# Neural-network predictions for known or invented materials

formula  space group  theory  ε(0)
CaInIO₆  #10  ML-HSE06  9.7
Ba3VIrO8  P-3m1  ML-r2SCAN  21.4
RbYCdS₃ (rubidium yttrium cadmium sulfide)  #63  ML-HSEsol  11.2
K4CdBi2  R-3m  ML-r2SCAN  9.2
SrMg₂FeH₈ (strontium magnesium iron hydride)  #164  ML-r2SCAN  12.2
Fe(As₂H₅)₂(SO₄)₂  #2  ML-r2SCAN+U+rVV10 and HSE06  6.00
Na₂TiTe₃ (sodium titanium telluride)  #15  ML-r2SCAN and r2SCAN+rVV10  27.8
Li₃Ni₂SbO₆  #70  ML-r2SCAN+U and HSE06  14.0
As₂Te₃O₁₁  #14  ML-r2SCANh  14.3
Sr₂Si₅N₈  #31  ML-r2SCAN  12.4
SrLa₂O₄ (strontium lanthanum oxide)  #227  ML-r2SCAN  16.4
TaVO₅ (tantalum vanadium oxide)  #62  ML-r2SCAN+U+rVV10  27.2
TlW2O2Cl7  Pmmn  ML-r2SCAN+U+rVV10 and HSE06  8.1
Rb₃GaO₂ (rubidium gallium oxide)  #136  ML-r2SCAN  8.8
La₂GaInO₆ (lanthanum gallium indium oxide)  #14  ML-r2SCAN  23.7
Se₄H₁₄F₅N₂Sc  #72  ML-r2SCAN and r2SCAN+rVV10  6.29